Task: estimate the ML-DFT-r2SCAN result for PuPtAl (P-62m).
Answer: elastic constant (C44) 58 GPa

Q: What does ML-DFT-r2SCAN give for orthorhombic CsCd2(HPO4)(PO4) (Fmm2)?
A: The elastic constant (C44) is 22 GPa.

Q: What does ML-DFT-r2SCAN give for orthorhombic Ba7CaMn3Te9S2 (Pnma)?
A: The elastic constant (C44) is 20 GPa.

Q: What does ML-DFT-r2SCAN give for Ta2Fe2CuB5 (Cmmm)?
A: The elastic constant (C44) is 180 GPa.

Task: estimate the ML-DFT-r2SCAN result for orthorhombic platinum zinc sulfide (Pt5ZnS) (Cmcm).
Answer: elastic constant (C44) 45 GPa

Q: What does ML-DFT-r2SCAN give for monoclinic intermetallic LaMg2HgAu (P2_1/m)?
A: The elastic constant (C44) is 24 GPa.

Task: estimate the ML-DFT-r2SCAN result for Sm4Ga6CuGe8Ir (Pmm2).
Answer: elastic constant (C44) 48 GPa

Task: estimate the ML-DFT-r2SCAN result for tetragonal intermetallic ScZr8 (I4/mmm).
Answer: elastic constant (C44) 48 GPa

Q: What does ML-DFT-r2SCAN give for cubic K2ZrTeO6 (Fm-3m)?
A: The elastic constant (C44) is 103 GPa.

Q: What does ML-r2SCAN+U give for monoclinic radium yttrium cobalt oxide (Ra2Y2Co4O11) (P2/m)?
A: The elastic constant (C44) is 69 GPa.

Task: estimate the ML-DFT-r2SCAN result for triclinic Mn4GaCo8Cu2Ni9 (P1).
Answer: elastic constant (C44) 118 GPa

Q: What does ML-r2SCAN+rVV10 give for monoclinic Y6SnGe2S3 (C2/m)?
A: The elastic constant (C44) is 62 GPa.

Task: estimate the ML-r2SCAN+rVV10 result for orthorhombic AlSiSnSb4Au (Amm2).
Answer: elastic constant (C44) 24 GPa

Task: estimate the ML-DFT-r2SCAN result for tetragonal intermetallic CuPtCa (P4/nmm).
Answer: elastic constant (C44) 37 GPa

Task: estimate the ML-DFT-r2SCAN result for tetragonal intermetallic AuPt4Ga5 (P4/mmm).
Answer: elastic constant (C44) 32 GPa

Task: estimate the ML-DFT-r2SCAN result for tetragonal intermetallic CoPt6Y (P4/mmm).
Answer: elastic constant (C44) 92 GPa

Q: What does ML-DFT-r2SCAN give for tetragonal technetium ruthenium carbide (Tc2Ru3C) (P4_2/mnm)?
A: The elastic constant (C44) is 188 GPa.

Task: estimate the ML-DFT-r2SCAN result for Sr5SnSi (P4/mmm).
Answer: elastic constant (C44) 18 GPa

Q: What does ML-DFT-r2SCAN give for tetragonal copper cobalt strontium sulfide (Cu2CoSrS4) (I-42m)?
A: The elastic constant (C44) is 26 GPa.

Task: estimate the ML-DFT-r2SCAN result for tetragonal intermetallic Mg5Al4PtAu4 (P4/mmm).
Answer: elastic constant (C44) 50 GPa

Task: estimate the ML-DFT-r2SCAN result for orthorhombic intermetallic La2Pd4Pt3 (Fmmm).
Answer: elastic constant (C44) 47 GPa

Task: estimate the ML-r2SCAN+rVV10 result for Cr2Ni2PoSe4S (I-4m2).
Answer: elastic constant (C44) 21 GPa

Task: estimate the ML-DFT-r2SCAN result for RuRh4 (I4/m).
Answer: elastic constant (C44) 218 GPa

Q: What does ML-r2SCAN+rVV10 and r2SCAN give for Tl3InB2Te3Se4 (P-1)?
A: The elastic constant (C44) is 9 GPa.